compound, symmetry, functional, ωp [eV]
Pt4MoY2Ge3, P-4m2, ML-r2SCAN meta-GGA, 2.6
Pd6TiZr, P4/mmm, ML-r2SCAN meta-GGA, 2.4